Surrogate-model predictions

monoclinic HfO2 (P21/c), diffusion of the I_O-V_O complex, q = +1 by surrogate r2SCAN → migration barrier 3.11 eV
3C-SiC (F-43m), Ca hopping between interstitial positions, q = +2 by estimated r2SCAN → migration barrier 2.28 eV
WSe2 (P63/mmc), B migration by the interstitial mechanism, bulk 2H, charge +3 by ML-predicted r2SCAN → migration barrier 1.11 eV
bixbyite Y2O3 (Ia-3), S hopping between interstitial positions, q = -2 by ML-estimated r2SCAN → migration barrier 1.63 eV
zinc-blende BAs (F-43m), N hopping between interstitial positions, q = 0 by ML-predicted r2SCAN → migration barrier 1.66 eV
zinc-blende InP (F-43m), Ti hopping between interstitial positions, q = +3 by estimated r2SCAN → migration barrier 1.69 eV
rock-salt TaC (Fm-3m), diffusion of the Pt_Ta-V_Ta complex by ML-r2SCAN → migration barrier 4.58 eV
fluorite-type CaF2 (Fm-3m), Co hopping between interstitial positions, q = 0 by ML-estimated HSE06 → migration barrier 0.97 eV
garnet Al5Y3O12 (Ia-3d), diffusion of the Cl_O-V_O complex, q = +3 by ML-predicted HSE06 → migration barrier 1.97 eV
zinc-blende ZnS (F-43m), Si hopping between interstitial positions, q = 0 by ML-estimated r2SCAN → migration barrier 0.78 eV
ZrO2 (P21/c), Na migration by the interstitial mechanism, monoclinic, charge +1 by surrogate r2SCAN → migration barrier 2.4 eV
CdTe (F-43m), Ru migration by the interstitial mechanism, zinc-blende, charge 0 by ML-r2SCAN → migration barrier 0.77 eV
In2O3 (Ia-3), N migration by the interstitial mechanism, bixbyite, charge -3 by surrogate r2SCAN → migration barrier 2.09 eV
TiC (Fm-3m), He migration by the interstitial mechanism, rock-salt by ML-r2SCAN → migration barrier 0.98 eV
Cu2O (Pn-3m), Cr migration by the interstitial mechanism, cuprite, charge +2 by estimated HSE06 → migration barrier 0.72 eV
wurtzite GaN (P63mc), Si hopping between interstitial positions, q = 0 by estimated r2SCAN → migration barrier 1.23 eV